Estimates for ideal, clean interfaces

ML-estimated r²SCAN+rVV10 run on film of K(111) on tetragonal HfO2(101) (remark: this method failed a lab check: work of separation) finished: interface separation energy = 0.8 J/m²
ML-estimated r²SCAN+rVV10 run on P3121 GeO2(10-11) on Pnma Sr3GeO(010) finished: interface separation energy = 2.8 J/m²